Surrogate-model predictions

With ML-r²SCAN+rVV10, we obtain for Fm-3m K2S(110) on P21/m ZrSe3(001) a work of separation of 0.35 J/m².

With ML-r²SCAN+rVV10, we obtain for P21/c Pd7Se2(10-1) on P4/nmm NdSF(001) (remark: this method failed a lab check: work of separation) a work of separation of 1.35 J/m².

With ML-r²SCAN+rVV10, we obtain for cubic FeCo(110) on an α-GaGeTe(0001) substrate (remark: this method failed a lab check: work of separation) a work of separation of 0.92 J/m².

Calculations on P42/mnm IrO2(100) on P4/mmm NbRu(101) with ML-r²SCAN+rVV10 yield a work of separation of 4.89 J/m².

Calculations on Fm-3m Pb(100) on Fd-3m ZrMo2(110) with ML-r²SCAN+rVV10 yield a work of separation of 2.46 J/m².

Calculations on Pm-3m RuAl(110) on P-421m BaS3(100) with ML-r²SCAN+rVV10 (remark: this method failed a lab check: work of separation) yield a work of separation of 2.29 J/m².

With ML-r²SCAN+rVV10, we obtain for P63mc InN(11-20) on Pnma YCuS2(100) a work of separation of 1.06 J/m².

With ML-r²SCAN+rVV10, we obtain for Pnma ScAlO3(110) on Pnnm OsP2(010) a work of separation of 1.33 J/m².

Calculations on Imma BaAg2(011) on I-4 Ti3Ge(101) with ML-r²SCAN+rVV10 yield a work of separation of 1.67 J/m².

Calculations on a Ti(0001)/KMgF₃(110) (cubic perovskite type) stack with ML-r²SCAN+rVV10 (remark: this method failed a lab check: a work of adhesion's change between two substrates) yield a work of separation of 1.02 J/m².

Calculations on L12 NbRh₃(100) on a loellingite FeAs₂(101) substrate with ML-r²SCAN+rVV10 (remark: this method failed a lab check: work of separation) yield a work of separation of 3.68 J/m².

With ML-r²SCAN+rVV10, we obtain for cubic HfRu(100) on a rhombohedral BaTiF₆(101̄0) substrate (remark: this method failed a lab check: work of separation) a work of separation of 1.29 J/m².

Calculations on Pnma SrNbO3(010) on P4/mmm FePt(100) with ML-r²SCAN+rVV10 yield a work of separation of 3.67 J/m².

With ML-r²SCAN+rVV10, we obtain for orthorhombic Ba₂ZnBi₂(110) on a cubic PbS(111) substrate a work of separation of 0.7 J/m².

With ML-r²SCAN+rVV10, we obtain for orthorhombic Pt₂Ge₃(100) on a hexagonal Ti₂GaC(101̄0) substrate a work of separation of 2.4 J/m².

With ML-r²SCAN+rVV10, we obtain for cubic MgAu(111) on a bcc Ta(110) substrate a work of separation of 3.17 J/m².